# Neural-network predictions for possibly hypothetical materials

With ML-r2SCAN, we obtain for the Li$_{2}$Be$_{17}$S$_{18}$(100) surface [P$\bar{4}$2$_{1}$m] a valence band maximum below the vacuum level of 6.20 eV.

Calculations on a Ti$_{5}$Si$_{3}$/ZnO(0001) stack with ML-r2SCAN yield an interface energy per unit area of -2.02 J/m².